Surrogate-model predictions

When the Cl_As-Liᵢ complex in zinc-blende gallium arsenide (space group #216) is calculated with ML-estimated HSE06, the association energy (energy cost of separating the pair) for Cl_As (q = 0) + Liᵢ (q = +1) + 2 e⁻ ⇌ (Cl_As–Liᵢ) (q = -1) is 0.35 eV.

We ran surrogate HSE06 on the Cd_Si-Zr_Si complex in Si₂N₂O (disilicon dinitride oxide) (space group #36) and found that its association energy (energy cost of separating the pair) for EF at the VBM is 0.45 eV.